hexagonal GaNi2Pu (#194), (10-17) slab | ML-r²SCAN | work function φ 3.5 eV
monoclinic Al3Ba7Bi3PtS17 (#8) | ML-r2SCAN+rVV10 | estimated bandgap 1.5 eV
AgMg (110)–corundum-structured Al2O3 (0001) interface | ML-r2SCAN+rVV10 (remark: this method failed a lab check) | ideal work of separation 1.5 J/m²
RhGe on F-terminated diamond(110) | ML-r²SCAN | γ_int -3.4 J/m²
tetragonal Mg5PtRh4 (#123) | ML-r²SCAN | bulk modulus B0 129 GPa
Cu2HgSiS4 (I-42m), Hg on Cu's site | ML-HSE06 (remark: further charges may be stable) | ε(0/+) − Ev 1.5 eV
Dy (0001) grown on tetragonal BaTiO3 (110) | ML-r2SCAN+rVV10 (remark: this method failed a lab check) | ideal work of separation 2.6 J/m²
trigonal SSeZr (#156), (11-20) slab | ML-r²SCAN | surface energy 0.6 J/m²
a-CoNbMoNi (atomic ratio Co:Nb:Mo:Ni = 70:14:11:5) | ML-r²SCAN (remark: a learned potential made the glass) | mass density (ρ) 9.1 g/cm^3
CuTi/a-ZrO2 gate stack, with 7 O/nm² at the interface | ML-r²SCAN (remark: a learned potential made the glass) | unrelaxed interfacial separation energy per unit area 3.9 J/m²
Cs2P3 (111) grown on AlGaN2 (010) [wurtzite (10-10)] | ML-r2SCAN+rVV10 (remark: this method failed a lab check) | ideal work of separation 0.5 J/m²
I41/amd WB(001) on Pnma MoO3(100) | ML-r2SCAN+rVV10 (remark: this method failed a lab check) | ideal work of separation 1.1 J/m²